This document contains no calculations or measurements, only machine-learned estimates of what each named method would give. Some random noise has been added.

The surrogate r2SCAN+rVV10 relaxed separation energy per unit area for rutile-type IrO2(101) covered first with 3/4 ML of H and then with Au(001) (remark: this method has passed no lab check, and failed one on pairs that react) is 0.9 J/m².
Method: surrogate HSE06; property: sequential binding energy (energy with which the preformed neutral cluster holds one further neutral interstitial); structure: a vacancy decorated with four Sn on adjacent substitutional sites in silicon after capturing a single B interstitial; value: 4.45 eV.
Density functional theory with surrogate r2SCAN puts the segregation energy per atom (most stable interface position minus a position inside the semiconductor) for one Sb atom in place of a host Si atom in the interfacial region of Au (fcc)/Si(111) (remark: an idealized interface) at -1.02 eV.
For Ti-ended aluminium diboride-type TiB2(0001) covered first with C at a dose of 5.7e14 cm^-2 and then with NiAl(110) (remark: this method has passed no lab check, and failed one on pairs that react), the relaxed separation energy per unit area expected from surrogate r2SCAN+rVV10 is 4.1 J/m2.
Result for La2Ni3 on Si(110) with a substitutional Ga atom at the interface (remark: an idealized interface), surrogate r2SCAN level, interfacial dopant segregation energy: about -0.9 eV.
Entry for an extra Ag atom between lattice sites at the interface that Si(110) forms with WB (remark: an idealized interface): surrogate r2SCAN bulk-to-interface transfer energy (dopant energy at the best interface site minus that in the semiconductor) = -2.3 eV.
For a substitutional B atom at the junction of Cr and Si(111) (remark: an idealized interface), we find the surrogate r2SCAN dopant segregation energy to be about -0.6 eV.
For the work of adhesion (energy per area to part the interface into relaxed surfaces, leaving the impurity where the energy is lower) of Al(001) bonded to SrVO3(110) (cubic perovskite structure) with H at 0.19 monolayer coverage in between (remark: not checked against measurements), surrogate r2SCAN yields about 1.2 J/m2.
Evaluating the interfacial dopant segregation energy for interstitial H sitting between the Na film and the SiGe(001) surface (remark: an idealized interface) with surrogate r2SCAN gives -1.3 eV.
For a single Au interstitial located at the Si(110)/Na (bcc) boundary (remark: an idealized interface), the surrogate r2SCAN segregation energy per dopant atom is -2.9 eV.
Applied to monoclinic tungsten trioxide-type WO3(010) covered first with C at an areal density of 10.8 nm^-2 and then with Pt(111) (remark: not checked against measurements), surrogate r2SCAN gives the relaxed interfacial work of separation as 0.35 J/m².
With the surrogate HSE06 functional, the pair binding energy (energy of the isolated neutral defects minus that of the neutral pair) for Ge (Fd-3m) with Mg on the Ge sublattice sitting right next to the Li interstitial works out to 1.4 eV.
